Ga3Te5Mo4Se8 is known to have a room-temperature ML-estimated thermal conductivity k of 1.39 W/(m K).
IIRC the ML-estimated room-temperature thermal conductivity of Ba2LiRuO6 is around 1.70 W/(m K).
Furthermore, Ag3NbS3.8Se0.2 exhibits an ML-estimated thermal conductivity of 0.488 W/(m K).
CrSnTe3; ML-estimated heat conductivity; 1.13 W/(m K)
Yes — the room-temperature ML-estimated heat conductivity of NaGaS2 is 0.0416 W/(cm K).